Approximate values from a learned model for possibly hypothetical materials

formula & symmetry & system & theory & remark & result \\
\hline
Ga14ZnSn & P-6m2 & - & ML-r2SCAN & - & bulk modulus 59 GPa \\
Ir2Ga3 & P-3m1 & - & ML-r2SCAN & - & shear modulus 51 GPa \\
Co (0001)/arsenene monolayer contact & - & - & ML-r2SCAN+rVV10 with HSE06 band edges & this method failed a lab check & electron barrier 0.74 eV \\
Ca3GeAs4 & Pnma & - & ML-r2SCAN & - & formation energy -0.95 eV per atom \\
I41/a BaMoO4(001) on Fd-3m C(100) & - & - & ML-r2SCAN+rVV10 & this method failed a lab check & work of separation 1.44 J/m² \\
Pb (111)/Sr-terminated cubic perovskite-type SrMoO3 (001) & - & - & ML-r2SCAN+rVV10 & this method failed a lab check & work of separation 0.77 J/m² \\
Ba3In11 & Immm & (103) facet & ML-RPBE & - & adsorption energy of H by RPBE 0.16 eV \\
MgLa2O4 & Cmcm & - & ML-PBE0 & - & static dielectric constant 32.9 \\
Ca7Zn2Ge3Au7 & Cmcm & (130) surface & ML-r2SCAN & - & surface energy 0.84 J/m² \\
Ta0.62Ti0.31P0.07O2.34 glass & - & - & ML-r2SCAN+rVV10 & a learned potential made the glass & Young's modulus 92 GPa \\
CaMn4Cr3Ga6Ir & P4/nmm & (001) facet & ML-r2SCAN & - & surface energy 0.90 J/m² \\
Nb2CoPt9 & I422 & - & ML-r2SCAN & - & shear modulus 104 GPa \\
Au2Al3B & P41212 & - & ML-r2SCAN & - & shear modulus 51 GPa \\
Se0.48Si0.37Ge0.15 glass & - & - & ML-r2SCAN with HSE06's shift & a learned potential made the glass; this method failed a lab check & predicted Tauc gap 1.67 eV \\
Pnma PrScO3 (101)/Fm-3m BaS (100) & - & - & ML-r2SCAN+rVV10 with HSE06 band edges & 4f levels left out & valence offset (film less substrate) -1.35 eV \\
Zn3In6Si2GeP12 & Pmm2 & single In ↔ Si site swap, charge: 0 & ML-r2SCAN & - & energy to exchange two nearby atoms 0.13 eV \\